Surrogate-model predictions

When hexagonal Co(0001) on a TiGe₂(001) substrate is calculated with surrogate r2SCAN+rVV10, the work of separation W_sep is 3.83 J m⁻².